a BiScO₃/CaZrₓTi₁₋ₓO₃ (x = 0.5) heterostructure grown on BaTiO₃(001) was studied in an ML model of a dielectric-dependent hybrid + SOC (remark: this method failed a lab check), where its band offset CBM(CaZr₀.₅Ti₀.₅O₃) − CBM(BiScO₃) equals 0.12 eV.

P on S's site in Tl2CdSnTe3S (space group Cm) was studied in ML-r²SCAN+rVV10 with HSE06 band edges (remark: further charges may be stable), where its acceptor ionization energy (0/-1) equals 0.09 eV.

InVCl2F (space group P4/mmm) was studied in ML-DFT-r2SCAN, where its formation energy per atom equals -1.73 eV/atom.

Within ML-r²SCAN+rVV10, Pm-3m YZn(110) on P-3m1 Ag2F(01-11) (remark: this method failed a lab check) is found to have a work of separation of 2.93 J/m2.

Within ML-DFT-r2SCAN, the neutral V_O defect in MnSr₂SbO₆ (space group I4/m, no. 87) (O-rich) is found to have an energy of formation of 3.84 eV.

Ru₄CdAl₃ScBa (space group R3̄m, no. 166) was studied in ML-DFT-r2SCAN, where its predicted band gap equals 0.00 eV.

Within ML-r²SCAN with hybrid band edges, an amorphous Ba₀.₉Si₀.₁O₁.₁/4H-SiC stack (remark: a learned potential made the glass; this method failed a lab check) is found to have a conduction-band offset ΔEc (Ba₀.₉Si₀.₁O₁.₁ minus 4H-SiC) of -0.11 eV.

Within ML-r²SCAN with HSE06 band edges, Fe₃Pt in contact with AlN(101̄0) (remark: this method failed a lab check) is found to have a Schottky barrier Φn of 3.03 eV.

Within ML-r²SCAN+rVV10 on a learned potential's paths, Asᵢ diffusion in InAs (indium arsenide) (space group F4̄3m, no. 216) (path: the easiest) is found to have a migration energy barrier of 0.34 eV.

Within ML-DFT-r2SCAN, Pu₂Si₂O₇ (space group C2/m, no. 12) is found to have an electron band mass of 13.1 mₑ.

Within ML-evGW0, Nb₃BRh₂O₉ (space group Pnma, no. 62) is found to have a predicted band gap of 1.08 eV.

Within ML-DFT-HSE06, the F_Se defect in BeCd₃Se₄ (space group P4̄3m, no. 215) (remark: further charges may be stable) is found to have a (+1/0) level relative to the valence band maximum of 1.72 eV.

Within ML-r²SCAN+rVV10, 2L-VCl₂ (remark: this method failed a lab check) is found to have a work of separation of 0.203 J/m2.

non-crystalline SiMgYOx (Si:Mg:Y = 79:16:5) was studied in ML-DFT-r2SCAN (remark: a learned potential made the glass), where its ΔEf equals -2.95 eV/atom.

an In₀.₃₁₂₅Al₀.₄₃₇₅Ga₀.₂₅N/Mg₀.₁₈₇₅Cd₀.₀₆₂₅Zn₀.₇₅O heterostructure grown on Al₀.₅Ga₀.₅N(0001) was studied in ML-HSE06 + SOC (remark: this method failed a lab check), where its band offset CBM(Mg₀.₁₈₇₅Cd₀.₀₆₂₅Zn₀.₇₅O) − CBM(In₀.₃₁₂₅Al₀.₄₃₇₅Ga₀.₂₅N) equals 0.13 eV.

Within ML-DFT-r2SCAN, Y₂SrSe₄ (space group P2/c, no. 13) is found to have a formation energy per atom of -2.26 eV/atom.

Within ML-r²SCAN with HSE06 band edges, CaMg2 on Si(110), with segregated Y (remark: this method failed a lab check) is found to have a Schottky barrier Φn of 0.44 eV.

Within ML-r²SCAN+rVV10, W(110) deposited on TiSi₂(001) (C54 type) (remark: this method failed a lab check) is found to have a work of separation of 4.81 J/m2.

The neutral V_Ni defect in Ni₅Ti₇Zr (space group Imm2, no. 44) (Ni-rich) was studied in ML-DFT-r2SCAN, where its energy of formation equals 2.08 eV.

Within ML-r²SCAN with HSE06 band edges, ZrOs in contact with c-BN(001) (remark: this method failed a lab check) is found to have a Schottky barrier Φn of 3.35 eV.

F9H16BNP (space group Cc) was studied in ML-r²SCAN+rVV10, where its electron band mass equals 0.97 mₑ.

non-crystalline Y–Ge–As–S (10 at.% Y, 12 at.% Ge, 13 at.% As and 65 at.% S) was studied in an ML model of a learned potential, where its mass per unit volume equals 2.97 g/cc.

MnSiTc₂Ge₄ (space group I222, no. 23) was studied in ML-DFT-HSE06, where its predicted band gap equals 0.16 eV.

Zr4GaPbC2 (space group Pmmn) was studied in ML-DFT-r2SCAN, where its predicted band gap equals 0.00 eV.